Sr2Pt3Ge (0001) surface [R-3m, No. 166]; ML-RPBE; energy of adsorption of OH (GGA-RPBE): -0.89 eV
Zn3(PO4)2 [Aea2], at 300 K; ML-r²SCAN; κ_lat without phonon-isotope scattering: 2.20 W/(m·K)
Sr4Ti4GaB7O24 [Pm, No. 6]; ML-r²SCAN; electron band mass: 5.3 m₀
Rb6PaPO8 [R-3c, No. 167]; ML-r²SCAN; effective mass of holes: 4.0 m₀
AgVO3 [Cm, No. 8], C_O defect; ML-r2SCAN with HSE06 band edges (remark: further charges may be stable); (+/0) thermodynamic transition level above the valence band edge: 1.40 eV
MgInIr [P4_322, No. 95]; ML-r²SCAN; resistivity ρ at 300 K: 30.5 μΩ·cm
Lu6In5SbO18 [P1, No. 1]; ML-r²SCAN; E_form: -2.78 eV atom⁻¹
Mn2PdRhTe2 [P-4m2], (114) surface; ML-r²SCAN; specific surface energy: 0.82 J m⁻²
Ru(0001) bonded to β-gallia-structured Ga2O3(100); ML-r2SCAN+rVV10 with HSE06 band edges; n-type Schottky barrier height: 0.56 eV
amorphous Mo62Ge29B9 oxide; ML-r2SCAN with HSE06's shift (remark: a learned potential made the glass; this method failed a lab check); predicted Tauc optical gap: 4.12 eV
CaPbZr2O6 [Pmc2_1, No. 26]; ML-r²SCAN; B0: 145 GPa
AlxGa1−xSb (x = 0.375)–Al0.8125Ga0.1875As0.125Sb0.875 heterointerface on a (001) GaSb substrate; ML-HSE06 + SOC (remark: this method failed a lab check); electron barrier from the first layer into the second layer: 0.10 eV